Machine-learning estimates, not calculations

crystal; functional; remark; work of separation [J/m2]
NiSb2(010) on a FeSi(110) substrate; surrogate r2SCAN+rVV10; this method failed a lab check: work of separation; 1.88
MgBr2(0001) on a Rb2Se(110) substrate; surrogate r2SCAN+rVV10; -; 0.2
LaPb3(110) on a Si2CN4(100) substrate; surrogate r2SCAN+rVV10; this method failed a lab check: work of separation; 1.39
P63/mmc Ho(0001) on P-3m1 Co2AlSi2(0001); surrogate r2SCAN+rVV10; -; 3.81
Fm-3m NbC(100) on Pnnm CaBr2(100); surrogate r2SCAN+rVV10; this method failed a lab check: work of separation; 0.34
cubic GaN(111)B on a 4H SiC(0001)B substrate; surrogate r2SCAN+rVV10; -; 4.02
Sr4P2O(001) on a MgCO3(10-14) substrate; surrogate r2SCAN+rVV10; -; 0.64
Sc2Si2O7(010) on an InN(10-10) substrate; surrogate r2SCAN+rVV10; -; 1.22
HfTe3(001) on a Po(100) substrate; surrogate r2SCAN+rVV10; -; 0.53
Pt(111) on BaO-ended BaZrO3(001) (cubic perovskite structure); surrogate r2SCAN+rVV10; this method failed a lab check: a work of adhesion's change between two substrates; 1.05
Cmcm ZrSi2(001) on Pnma Co2Si(001); surrogate r2SCAN+rVV10; -; 3.67
K(110) on CuAl2-type Ni2B(101); surrogate r2SCAN+rVV10; this method has passed no lab check, and failed one on pairs that react; 1.35
Zn(0001) on Si-ended W5Si3(110) (W5Si3 structure); surrogate r2SCAN+rVV10; this method has passed no lab check, and failed one on pairs that react; 1.78
Ni(001) on Nb-ended aluminium diboride-type NbB2(0001); surrogate r2SCAN+rVV10; this method has passed no lab check, and failed one on pairs that react; 5.38
VRh3(100) on a Ta(110) substrate; surrogate r2SCAN+rVV10; -; 5.9
Ta2Se3(10-1) on a BP(100) substrate; surrogate r2SCAN+rVV10; this method failed a lab check: work of separation; 0.85
tetragonal MoO2(100) on a V3S(101) substrate; surrogate r2SCAN+rVV10; -; 3.16
Pm-3m KMgH3(100) on Fd-3m Si(110); surrogate r2SCAN+rVV10; -; 1.09
rhombohedral BaTiO3(11-20) on a LaSb5O12(10-14) substrate; surrogate r2SCAN+rVV10; -; 1.3
Rb2PtCl6(111) on a BeSe(111)A substrate; surrogate r2SCAN+rVV10; -; 0.65
YH2(111) on a GaP(111)B substrate; surrogate r2SCAN+rVV10; this method failed a lab check: work of separation; 2.06
Ni2Si(001) on a TiAl3(112) substrate; surrogate r2SCAN+rVV10; -; 3.63
NiB(110) on a TiW(100) [bcc (100)] substrate; surrogate r2SCAN+rVV10; -; 4.75
Im-3m V(110) on C2/c Ta6S(100); surrogate r2SCAN+rVV10; -; 4.27
ZrRu(111) on a SrMg2As2(10-11) substrate; surrogate r2SCAN+rVV10; this method failed a lab check: work of separation; 2.17
Ni(001) on Mo-ended cubic perovskite-type SrMoO3(001); surrogate r2SCAN+rVV10; this method has passed no lab check, and failed one on pairs that react; 2.75
Ir(111) on a Nb3Au(100) substrate; surrogate r2SCAN+rVV10; -; 5.18
P42/mnm MoO2(100) on P-31m SrSb2O6(10-11); surrogate r2SCAN+rVV10; this method failed a lab check: work of separation; 1.2
RuGe(100) on an OsSi(100) substrate; surrogate r2SCAN+rVV10; -; 4.93
Ta2Te3(20-1) on a RbYS2(0001) substrate; surrogate r2SCAN+rVV10; this method failed a lab check: work of separation; 0.28
RuB2(110) on an ilmenite-type CaSnO3(01-12) substrate; surrogate r2SCAN+rVV10; this method failed a lab check: work of separation; 2.01
Hf5Si3(10-11) on a Bi2O2Se(103) substrate; surrogate r2SCAN+rVV10; this method failed a lab check: work of separation; 2.45